Ag3In on c-BN(110)
functional: ML-r2SCAN with HSE06 band edges
remark: this method failed a lab check
n-type barrier height: 1.98 eV